Estimates for ideal, clean interfaces

P-6m2 TaN(10-10) on F-43m CuBr(100) by ML-r2SCAN+rVV10 (remark: this method failed a lab check: work of separation) → work of separation per unit area 0.67 J/m2
orthorhombic CoB (210)/cubic Pd<sub>3</sub>Sn (100) interface by ML-r2SCAN+rVV10 → work of separation per unit area 3.92 J/m2
cubic Na (110)/monoclinic ZrO<sub>2</sub> (111) interface by ML-r2SCAN+rVV10 (remark: this method failed a lab check: work of separation) → work of separation per unit area 0.67 J/m2
cubic Nb<sub>3</sub>Te (110)/cubic PrCd (110) interface by ML-r2SCAN+rVV10 → work of separation per unit area 2.88 J/m2
cubic TbHg (111)/trigonal La<sub>2</sub>O<sub>3</sub> (0001) interface by ML-r2SCAN+rVV10 (remark: this method failed a lab check: work of separation) → work of separation per unit area 1.34 J/m2
cubic Pd (100)/tetragonal AgAlS<sub>2</sub> (110) interface by ML-r2SCAN+rVV10 (remark: this method failed a lab check: work of separation) → work of separation per unit area 1.92 J/m2
Pm-3m ScAl3(100) on P-4m2 AlGaAs2(001) [zincblende (100)] by ML-r2SCAN+rVV10 (remark: this method failed a lab check: work of separation) → work of separation per unit area 1.66 J/m2
cubic SrMg (110)/orthorhombic NaAlF<sub>4</sub> (010) interface by ML-r2SCAN+rVV10 (remark: this method failed a lab check: work of separation) → work of separation per unit area 0.32 J/m2
tetragonal Fe<sub>2</sub>B (001)/cubic RbF (100) interface by ML-r2SCAN+rVV10 (remark: this method failed a lab check: work of separation) → work of separation per unit area 0.38 J/m2
tetragonal Pt<sub>3</sub>Ge (112)/cubic ScPd<sub>3</sub> (110) interface by ML-r2SCAN+rVV10 → work of separation per unit area 3.59 J/m2
F-43m ZnS(111)A on Pmn21 Cu2HgSiS4(010) by ML-r2SCAN+rVV10 → work of separation per unit area 0.55 J/m2
Pm-3m PbTiO3(110) on Pbam Pb3O4(100) by ML-r2SCAN+rVV10 → work of separation per unit area 1.09 J/m2